Estimates, from a fitted model

Columns: ML-estimated band-gap energy [eV]; ML-estimated average volume per atom [Å^3]
Mg6Ca3AlAs7: 1.7, 23.1
MgCd1.8Be0.2Sb2: 0.47, 26.4
SbP: 0.8, 23.9
Cd0.8Zn0.2I2: 3.4, 37.9
RbYS4: 2.6, 24.7
In1.3Cu0.7Se2.1: 1.1, 25.6
Ge3P2: 0.9, 20.0
Sr0.8Ba0.2Mg2O3: 5.7, 12.35
Te0.96S0.04: 0.41, 33.6
Ba2As1.4Sb0.6S5: 1.9, 27.4
AgHgCuSiS4: 1.9, 20.6
Er0.45Ca0.55MnO3: 1.4, 10.71
Hg3Bi2(SeCl4)2: 3.1, 27.3
Bi3RbTe5: 0.17, 36.1
K2Na0.02VCu0.98S4 (Fddd): 1.8, 24.9
Rb(GeSe2)2: 1.9, 29.7
GdAgO2: 3.6, 17.10
GaSrTeO: 2.2, 24.0
orthorhombic Na2Se5Si2 (Cmcm, No. 63): 2.9, 26.6
RbTaCl6: 3.5, 28.7
Lu1.97Ho0.03O3: 5.6, 14.12
Gd2Si2S2O5: 4.4, 15.39
Tl6Ag3Bi5F24: 3.5, 17.28
monoclinic ZnTi2(PO5)2 (P21/c, No. 14): 3.4, 11.53